Machine-learning estimates for possibly hypothetical materials (not simulated directly):

We ran ML-r2SCAN+rVV10 on the orthorhombic K2Se3(110)/rhombohedral Bi2Te2S(0001) interface (remark: this method failed a lab check) and found that its work of interfacial separation is 0.22 J/m2. When Fm-3m Co2FeSi(111) on R-3m KDyS2(0001) is calculated with ML-r2SCAN+rVV10 (remark: this method failed a lab check), the work of interfacial separation is 0.48 J/m2. We ran ML-r2SCAN+rVV10 on I4/mmm TiAl3(101) on R-3c Al6Ge5(10-11), fit 2 (remark: this method failed a lab check) and found that its work of interfacial separation is 2.60 J/m2. We ran ML-r2SCAN+rVV10 on P63/mmc MoS2(0001) on Fm-3m VH2(111) (remark: this method failed a lab check) and found that its work of interfacial separation is 0.52 J/m2. When the cation-ordered rock-salt Li3NbO4(100)/tetragonal BaSrTi2O6(110) [perovskite (100)] interface is calculated with ML-r2SCAN+rVV10 (remark: this method failed a lab check), the work of interfacial separation is 1.91 J/m2. We ran ML-r2SCAN+rVV10 on the cubic Ge(110)/brownmillerite Ca2Al2O5(010) interface (remark: this method failed a lab check) and found that its work of interfacial separation is 1.43 J/m2. When the hexagonal GaN(10-10)/cubic GaSb(111)A interface is calculated with ML-r2SCAN+rVV10 (remark: this method failed a lab check), the work of interfacial separation is 1.39 J/m2. We ran ML-r2SCAN+rVV10 on the orthorhombic Ag3PS4(010)/hexagonal MoSe2(0001) interface (remark: this method failed a lab check) and found that its work of interfacial separation is 0.31 J/m2. We ran ML-r2SCAN+rVV10 on the cubic LaSn3(100)/monoclinic As2Se3(010) interface (remark: this method failed a lab check) and found that its work of interfacial separation is 0.99 J/m2. We ran ML-r2SCAN+rVV10 on the orthorhombic perovskite SrNbO3(010)/antiferroelectric PbZrO3(100) interface, lattice match 2 (remark: this method failed a lab check) and found that its work of interfacial separation is 1.29 J/m2. We ran ML-r2SCAN+rVV10 on the cubic NaBr(100)/cubic RbI(100) interface (remark: this method failed a lab check) and found that its work of interfacial separation is 0.21 J/m2. When the orthorhombic CdP2(010)/cubic BaSnO3(110) interface is calculated with ML-r2SCAN+rVV10 (remark: this method failed a lab check), the work of interfacial separation is 1.16 J/m2. We ran ML-r2SCAN+rVV10 on Fm-3m Rb2O(110) on Fm-3m Ir(110), fit 2 (remark: this method failed a lab check) and found that its work of interfacial separation is 2.11 J/m2. We ran ML-r2SCAN+rVV10 on Cmcm BaPd(111) on P42/nmc HfO2(100) (remark: this method failed a lab check) and found that its work of interfacial separation is 1.27 J/m2. When the hexagonal Y5Ge3(10-10)/rhombohedral KSmS2(0001) interface is calculated with ML-r2SCAN+rVV10 (remark: this method failed a lab check), the work of interfacial separation is 0.68 J/m2. When the trigonal Sc2C(0001)/cubic Co2MnSi(211) interface is calculated with ML-r2SCAN+rVV10 (remark: this method failed a lab check), the work of interfacial separation is 3.49 J/m2. We ran ML-r2SCAN+rVV10 on the cubic TiPtSn(110)/rhombohedral BiAlO3(11-20) interface (remark: this method failed a lab check) and found that its work of interfacial separation is 2.68 J/m2. When Fm-3m Ir(110) on Cmc21 BaZnF4(010) is calculated with ML-r2SCAN+rVV10 (remark: this method failed a lab check), the work of interfacial separation is 0.76 J/m2. We ran ML-r2SCAN+rVV10 on the cubic CsF(100)/body-centered cubic Nb(100) interface (remark: this method failed a lab check) and found that its work of interfacial separation is 0.85 J/m2. We ran ML-r2SCAN+rVV10 on the scheelite ZrGeO4(001)/rhombohedral KSmS2(10-14) interface (remark: this method failed a lab check) and found that its work of interfacial separation is 0.72 J/m2. When the orthorhombic TiSi(110)/trigonal Ta2C(01-11) interface is calculated with ML-r2SCAN+rVV10 (remark: this method failed a lab check), the work of interfacial separation is 3.24 J/m2. When the face-centered cubic Au(100)/tetragonal Ga2AsP(001) [zincblende (100)] interface is calculated with ML-r2SCAN+rVV10 (remark: this method failed a lab check), the work of interfacial separation is 1.64 J/m2. When Cmcm NiB(010) on Cm B4C(010) is calculated with ML-r2SCAN+rVV10 (remark: this method failed a lab check), the work of interfacial separation is 3.18 J/m2. When the CsCl-type HoRh(100)/hexagonal AlN(11-20) interface is calculated with ML-r2SCAN+rVV10 (remark: this method failed a lab check), the work of interfacial separation is 2.48 J/m2.